Formula & Functional & Valence offset (film less substrate) [eV] \\
\hline
cubic ZnSe(110)/orthorhombic Ag$_{2}$SiO$_{3}$(011) heterojunction & ML-r2SCAN+rVV10 with HSE06 band edges & 0.56 \\
cubic SiGe(110)/tetragonal SrAu$_{2}$O$_{4}$(112) heterojunction & ML-r2SCAN+rVV10 with HSE06 band edges & 1.89 \\